Estimates from a network trained on simulations

ML-r2SCAN, quasi-harmonic to first order run on ZnTi3 (space group Pmmn) finished: mean linear thermal expansion at 300 K by r2SCAN = 9.3 10⁻⁶/K
ML-r²SCAN run on MoSi3 on amorphous Al2O3 with 7 O/nm² between them (remark: a learned potential made the glass) finished: unrelaxed work of separation = 2.05 J/m²
an ML model of the study of adsorption in HSE06+D4 (starting from r2SCAN's structures) run on Nb2Sr4O9 (323) (space group P1) finished: adsorption energy of H by HSE06+D4 = 0.11 eV
ML-r²SCAN run on HfRuPtGa (space group P2) finished: plasma frequency = 3.93 eV
ML-r²SCAN run on a-Ni0.62Zr0.2Cu0.18 (remark: a learned potential made the glass) finished: formation energy = -0.19 eV/atom
ML-r²SCAN run on Co2Si/AlN(10-10) stack finished: interface energy = 2.66 J/m²
ML-HSE06 run on Mg3ZnO4 (space group Pmmm), N on O's site (remark: further charges may be stable) finished: transition level above valence band (0/-1) = 1.60 eV
ML-vdW-DF3-opt2 run on Ga2Ca3Ge3 (space group P-62m) finished: estimated band gap = 0.00 eV
ML-r²SCAN run on TaTiCa2N4 (110) (space group P2/m) finished: adsorption energy of H by r2SCAN = -0.42 eV
ML-r²SCAN run on Pt3Y7 (space group P63mc) finished: bulk modulus = 64 GPa
ML-HSE06 + spin-orbit coupling run on Zn0.3125Cd0.6875S/Si0.9375Ge0.0625 on GaAs(001) (remark: this method failed a lab check) finished: hole barrier from the first layer into the second = -1.36 eV
an ML model of a dielectric-dependent hybrid + spin-orbit coupling run on PbSn0.75Hf0.25O3/BaGe0.5Sn0.5O3 heterojunction (substrate: SrTiO3(001)) (remark: this method failed a lab check) finished: hole barrier from the first layer into the second = 0.84 eV